| formula | symmetry | theory | conduction-band effective mass [m_0] |
|---|---|---|---|
| monoclinic BiSe<sub>3</sub>Y | P2<sub>1</sub>/m | ML-r²SCAN+rVV10 | 0.53 |
| rhombohedral OTe<sub>3</sub> | R3 | ML-r²SCAN+rVV10 | 0.40 |
| SrIn2As2 | P2/m | ML-r²SCAN+rVV10 | 0.102 |
| trigonal ordered In<sub>0.5</sub>Al<sub>0.5</sub>S | P3m1 | ML-r²SCAN+rVV10 | 0.43 |
| monoclinic Cs<sub>3</sub>InS<sub>6</sub>Sc<sub>2</sub> | C2/m | ML-r²SCAN+rVV10 | 0.67 |
| Co3W2O5(OH)4 | P31m | ML-r²SCAN+U+rVV10 | 3.3 |
| monoclinic MnZrF<sub>6</sub>·5H<sub>2</sub>O | C2 | ML-r²SCAN+U+rVV10 | 20.7 |
| K2MgMo3O8 | Cm | ML-r2SCAN meta-GGA | 8.1 |
| monoclinic AuCa<sub>4</sub>Sb<sub>3</sub> | P2<sub>1</sub>/c | ML-r2SCAN meta-GGA | 0.75 |
| monoclinic GaO<sub>6</sub>ScTiZn | P2<sub>1</sub>/m | ML-r²SCAN+rVV10 | 2.34 |
| tetragonal CaH<sub>18</sub>Ru<sub>3</sub>Sr<sub>5</sub> | I-4m2 | ML-r2SCAN meta-GGA | 1.02 |
| orthorhombic Ba<sub>2</sub>PbTe<sub>3</sub> | Immm | ML-r²SCAN+rVV10 | 0.277 |
| orthorhombic F<sub>5</sub>KTl<sub>2</sub>Zn | Immm | ML-r2SCAN meta-GGA | 0.65 |
| tetragonal F<sub>9</sub>NdSr<sub>3</sub> | P4mm | ML-r2SCAN meta-GGA | 0.76 |
| tetragonal LiLuMo<sub>2</sub>O<sub>8</sub> | I-4 | ML-r2SCAN meta-GGA | 2.53 |
| monoclinic Br<sub>4</sub>I<sub>3</sub>PdRb<sub>2</sub>Te | P2<sub>1</sub>/m | ML-r²SCAN+rVV10 | 0.86 |
| monoclinic lanthanum diarsenide | P2<sub>1</sub>/c | ML-r²SCAN+rVV10 | 0.40 |
| CaMgSnF6 | P312 | ML-r2SCAN meta-GGA | 0.82 |
| monoclinic As<sub>3</sub>Mn<sub>3</sub>NiO<sub>15</sub>Rh | P2<sub>1</sub>/c | ML-r²SCAN+U | 2.32 |
| Ba5Cu3O12Cl | P63/m | ML-r2SCAN meta-GGA | 6.2 |
| monoclinic HfP<sub>6</sub>Sr<sub>3</sub>Th<sub>2</sub> | C2/m | ML-r²SCAN+rVV10 | 0.265 |
| monoclinic Br<sub>8</sub>InSr<sub>2</sub>Tl | P2/m | ML-r²SCAN+U | 1.03 |
| orthorhombic AsCd<sub>2</sub>ClO<sub>4</sub> | Pbcm | ML-r2SCAN meta-GGA | 0.32 |
| Mg3Zr2O7 | Cmcm | ML-r2SCAN meta-GGA | 0.94 |
| BiOCl | Pmmn | ML-r²SCAN+U+rVV10 | 0.37 |
| tetragonal Na<sub>6</sub>O<sub>18</sub>Sb<sub>4</sub>U<sub>3</sub> | P4/mmm | ML-r2SCAN meta-GGA | 19.4 |
| monoclinic AgO<sub>6</sub>Si<sub>2</sub>V | C2/m | ML-r²SCAN+U | 20.6 |
| monoclinic PSe<sub>3</sub>Te | P2<sub>1</sub>/c | ML-r²SCAN+rVV10 | 0.85 |
| tetragonal CaHfNi<sub>2</sub>Sb<sub>2</sub> | I-42d | ML-r²SCAN+rVV10 | 0.85 |
| CuZrPSe5 | P-1 | ML-r²SCAN+rVV10 | 0.97 |
| monoclinic Bi<sub>2</sub>F<sub>8</sub>Mn | C2/m | ML-r²SCAN+U | 1.03 |
| C10H14N2O4 | P-1 | ML-r²SCAN+rVV10 | 4.6 |